Surrogate-model predictions

Hf0.5Zr0.5O2 in hafnia's polar orthorhombic form, with Hf and Zr in alternate (001) planes, Mg_Hf-Sb_Zr complex | ML-HSE06 | charge-neutral pair binding energy: 3.63 eV
β-Ga2O3, manganese at a gallium site next to nitrogen in place of one oxygen atom | ML-predicted HSE06 | binding energy for Mn_Ga(+1) + N_O(+2) → Mn_Ga–N_O(+3): -0.15 eV
wurtzite AlN, nearest-neighbor pair of a N interstitial and an Al vacancy | ML-predicted HSE06 | association energy for v_Al(-2) + N_i(-1) → v_Al–N_i(-3): 1.26 eV
alpha-GaN, Ga interstitial with the Be_i defect as its nearest neighbour | surrogate HSE06 | charge-conserving binding energy for Be_i(+2) + Ga_i(+3) → Be_i–Ga_i(+5): -2.05 eV
polar orthorhombic HfO2, boron on the hafnium site next to lithium substituting for hafnium | ML-estimated HSE06 | binding energy for all-neutral constituents: 1.52 eV
α-quartz SiO2, Al-on-Si substitution paired with an extra Li atom between lattice sites at nearest-neighbour distance | surrogate HSE06 | binding energy of the pair in charge state 0: 1.28 eV
4H-SiC, substitutional B on the Si sublattice paired with a Pt atom occupying a Si site | ML-predicted HSE06 | neutral binding energy: 0.8 eV
corundum (Al2O3), complex of Sn substituting for Al and W on the Al site | estimated HSE06 | E_B (neutral): 0.86 eV